These calculated values have been blurred a little, so none is exact

When Nb on Zr's site next to Sr on Zr's site in monoclinic ZrO2 in P21/c is calculated with approximate DFT-HSE06, the transition level below conduction band (-2/-3) is 0.21 eV.

We ran approximate DFT-HSE06 on a C antisite on the Si site complexed with a Mg-on-Si substitution (CSi–MgSi) in 4H-SiC and found that its transition level below conduction band (+1/0) is 3.23 eV.